Estimates, from a fitted model

# ML-estimated highest phonon frequency [THz]; ML-estimated bulk modulus [gigapascals]
NiRh6Br10 = 8.5 35.6
Eu3Cl2O = 7.1 43.9
Cs2AuN2 = 38 20.0
Sr2CuS2Br2 (No. 139) = 9.5 38.3
BrNa3(IrO3)2 = 21 70
Sn3P0.5I0.5O5F (No. 14) = 31 29.9
Zn(SiAl)2 = 11 78
CaP2O5 (No. 59) = 36 55